{"compound": "In2Mn2O7", "space_group": "Fd-3m, #227", "system": "oxygen vacancy diffusion, ion charge: -2, path: the easiest", "method": "ML-r²SCAN+U on a learned potential's paths", "diffusion energy barrier [eV]": 0.84}
{"compound": "Fm-3m Mg2Sn(110) on Fm-3m Cu(111), fit 4", "method": "ML-r²SCAN+rVV10", "remark": "this method failed a lab check", "work of separation (WoS) [J m⁻²]": 2.02}
{"compound": "Co3O4", "space_group": "Fd-3m", "method": "ML-r²SCAN+U, with HSE06's ε∞", "static dielectric constant κ": 9.0}
{"compound": "Sn2Ag2Ta", "space_group": "I4/mmm, #139", "system": "Ag_Sn–Sn_Ag double antisite, charge: 0", "method": "ML-r2SCAN", "antisite pair formation energy (nearby sites) [eV]": 0.77}
{"compound": "CaP4O11", "space_group": "P21/c, #14", "method": "ML-HSE06", "predicted VBM–CBM gap [eV]": 7.44}
{"compound": "NASICON-type RbSn2P3O12", "system": "point defect F_O, at the chemical potential limit most favorable to the defect", "method": "ML-r²SCAN with HSE06 band edges", "remark": "further charges may be stable", "defect formation enthalpy with the Fermi energy at midgap [eV]": 0.12}
{"compound": "K2Au", "space_group": "P63/mmc", "method": "ML-PBEsol+SOC", "electron-phonon resistivity at 300 K [μΩ-cm]": 37.0}
{"compound": "Sn (110)/Ca3SiO (001)", "method": "ML-r²SCAN+rVV10 with HSE06 band edges", "remark": "this method failed a lab check", "Ec − EF at the interface [eV]": 0.70}
{"compound": "GaInAs2", "space_group": "I-42d, #122", "system": "point defect Mg_Ga", "method": "ML-r²SCAN+rVV10 with HSE06 band edges", "remark": "further charges may be stable", "charge-state transition level (−/0) referenced to the VBM [eV]": 0.01}
{"compound": "AlPtNb", "space_group": "Imma, #74", "method": "ML-r2SCAN", "bulk elastic modulus [GPa]": 211}
{"compound": "amorphous Zn65Ge20W15 oxide", "method": "ML-r²SCAN with HSE06's shift", "remark": "a learned potential made the glass; this method failed a lab check", "predicted Tauc-plot optical bandgap [eV]": 3.72}
{"compound": "Y7Ca (11-21)", "space_group": "P6/mmm, #191", "method": "ML-r2SCAN", "fluorine adsorption energy calculated with the r²SCAN functional [eV]": -3.57}
{"compound": "NbInCd2O6", "space_group": "P21/c, #14", "system": "T/K = 300", "method": "ML-r2SCAN", "monoisotopic lattice thermal conductivity [W/(m K)]": 2.95}
{"compound": "Co5Fe35Ga3Si21", "space_group": "Pbam, #55", "method": "ML-r2SCAN", "intraband plasma frequency [eV]": 1.73}
{"compound": "crystalline NbZrC2 on a-HfO2", "method": "ML-r2SCAN", "remark": "a learned potential made the glass; this method failed a lab check", "effective work function [eV]": 4.05}
{"compound": "HfRu (110)/CuScO2 (11-20)", "method": "ML-r²SCAN+rVV10 with HSE06 band edges", "remark": "this method failed a lab check", "Ec − EF at the interface [eV]": 1.44}